Estimates for ideal, clean interfaces

Q: What does ML-estimated r²SCAN+rVV10 give for a Fd-3m LaRh2(111)/P3121 GaPO4(10-10) junction (remark: this method failed a lab check: work of separation)?
A: The W_sep is 1.64 J/m2.

Q: What does ML-estimated r²SCAN+rVV10 give for a P-6m2 MoP(10-10)/Fd-3m C(110) junction (remark: this method failed a lab check: work of separation)?
A: The W_sep is 2.95 J/m2.

Q: What does ML-estimated r²SCAN+rVV10 give for a Fm-3m ScB12(111)/Cmce Ga(001) junction?
A: The W_sep is 2.44 J/m2.

Task: estimate the ML-estimated r²SCAN+rVV10 result for an I4/mmm In(001)/Fm-3m NaH(100) junction (remark: this method failed a lab check: work of separation).
Answer: W_sep 0.42 J/m2

Q: What does ML-estimated r²SCAN+rVV10 give for Fm-3m Co(110) on R-3m RbLuSe2(10-14) (remark: this method failed a lab check: work of separation)?
A: The W_sep is 1.01 J/m2.

Q: What does ML-estimated r²SCAN+rVV10 give for a P-31m PbSb2O6(10-11)/I4/m Ga2Te5(100) junction?
A: The W_sep is 0.36 J/m2.

Q: What does ML-estimated r²SCAN+rVV10 give for a P4/mmm Ba2Nb5O9(001)/Fddd TiSi2(010) junction?
A: The W_sep is 1.23 J/m2.

Task: estimate the ML-estimated r²SCAN+rVV10 result for a Fd-3m YNi2(110)/Fm-3m DyH2(110) junction.
Answer: W_sep 2.39 J/m2

Task: estimate the ML-estimated r²SCAN+rVV10 result for Cmcm Zr3AlN(001) on I4/m CsAgO(110) (remark: this method failed a lab check: work of separation).
Answer: W_sep 2.57 J/m2

Q: What does ML-estimated r²SCAN+rVV10 give for a P63/mmc PdTe(0001)/Fd-3m YNi2(110) junction?
A: The W_sep is 3.51 J/m2.

Task: estimate the ML-estimated r²SCAN+rVV10 result for a P21/m TaSe3(10-1)/Immm Rb2PtS2(011) junction (remark: this method failed a lab check: work of separation).
Answer: W_sep 0.4 J/m2

Task: estimate the ML-estimated r²SCAN+rVV10 result for a Fd-3m C(110)/R-3 ZnSnF6(01-12) junction.
Answer: W_sep 0.49 J/m2